These calculated values have been blurred a little, so none is exact.

Note that the approximate r2SCAN (VASP, relaxed) change in electron Schottky barrier height for the Sb-on-Si substitution with 1 Ni and 3 Si neighbours in the film of the a-Ni₀.₅₀Si₀.₅₀-on-Si contact (site 1, sample 3) is -0.11 eV.
According to approximate HSE06, the (-/2-) CTL below the CBM for C on S's site in 2H-MoS2 (P63/mmc) equals -0.1 eV.
For reference, the approximate HSE06 metastable (8+/7+) CTL above the VBM for a substitutional C impurity at the O site next to a substitutional Mo impurity at the In site in bixbyite In₂O₃ (Ia3̄) (remark: the host may rearrange around C_O–Mo_In(+8); C_O–Mo_In(+8) may not be converged; a level of C_O–Mo_In may be missing) is 0.69 eV.
The conduction band offset (GaS relative to ZrSSe) obtained with approximate r2SCAN+rVV10 with HSE06 band edges for gallium(II) sulfide/ZrSSe bilayer is 0.89 eV.
Approximate r2SCAN predicts the (2+/+) CTL above the VBM for a substitutional Hf impurity at the Al site next to a substitutional Zr impurity at the Al site in α-Al₂O₃ (R3̄c) to be about 4.35 eV.
Checked the approximate HSE06 conduction band offset (Si relative to Si₀.₇₅Ge₀.₂₅) for the interface of Si on Si0.75Ge0.25(001) (remark: the alloy is an ordered stand-in) and got about -0.1 eV.
Within approximate HSE06, the pair binding energy for EF at midgap (> 0 is attractive) for a substitutional Cd impurity at the In site next to a P monovacancy in zinc blende InP comes to 0.79 eV.
The approximate HSE06 pair binding energy for neutral defects (> 0 is attractive) for a substitutional Be impurity at the Ga site next to a substitutional Si impurity at the As site in cubic GaAs is 0.49 eV.
For the energy of segregation from the bulk for the B-doped a-Ti₀.₅₀Si₀.₅₀/Si contact (sample 1, dopant on Si site 2 in plane 3, with 4 Si neighbors), the approximate HSE06+SOC value is -1.07 eV.
The approximate HSE06 result for the interface segregation energy with respect to a bulk-like site in Si₀.₅Ge₀.₅ of Cl as an interstitial at the interface of Si0.5Ge0.5 on Si(001) (1.69×10¹⁴ per cm²) (remark: the alloy is an ordered stand-in) is 0.0 eV.
Note on a Σ11(113) coincidence-site-lattice boundary in cobalt hosting nitrogen in interstitial cavity 1 (cell size ×2): segregation energy normalised per defect with approximate r2SCAN is -0.81 eV.
Approximate r2SCAN+rVV10 with HSE06 band edges puts the n-type SBH for orthorhombic cobalt digermanide (110) on a tetragonal cadmium germanium arsenide (100) substrate (remark: this method failed a lab check: a barrier's change between two metals on one substrate) at 0.6 eV.
Based on approximate r2SCAN, the (+/-) CTL above the VBM for a F interstitial next to an O interstitial in 4H-SiC (P6₃mc) is estimated at about 0.83 eV.
The pair binding energy for neutral defects (> 0 is attractive) that approximate HSE06 assigns to a vacancy of La next to a vacancy of O in rhombohedral LaAlO3 (R-3c) is 7.56 eV.
In the approximate HSE06 description of a substitutional Cl impurity at the O site next to a F interstitial in monoclinic ZrO₂ (remark: the host may rearrange around F_i(0); F_i can rearrange into a lower defect), the pair binding energy for neutral defects (> 0 is attractive) is 4.53 eV.
For a system consisting of a substitutional F impurity at the O site next to a substitutional Hf impurity at the Y site in cubic Y₂O₃ (Ia3̄), the approximate HSE06 metastable donor ionization energy (+/0) is about 1.3 eV.
When Cd in place of Al, Ga or In at the interface of In0.5Al0.5As on In0.5Ga0.5As(001) (1.44×10¹⁴ per cm²) is treated with approximate r2SCAN, the interface segregation energy with respect to a bulk-like site in In₀.₅Al₀.₅As is -0.13 eV.
Question: For In on Si's site next to Sn on Si's site in diamond cubic Si (Fd-3m), what is the minimum energy found with respect to the nearest pair for charge -1 and defect–defect distance 4.52 Å in approximate r2SCAN? Answer: 0.0 eV.
